Ta<sub>2</sub>C(01-11) [P-3m1] on top of Ru(0001) [P6<sub>3</sub>/mmc]
functional: ML-r2SCAN+rVV10
remark: this method failed a lab check
work of separation: 4.84 J/m²